formula & space group & method & modulus of elasticity in tension [GPa] \\
\hline
Cs3Al2(PO4)3 & Cmc2_1 & ML-DFT-r2SCAN & 44.0 \\
Sr3LaSe4 & Cmmm & ML-r2SCAN+rVV10 & 82 \\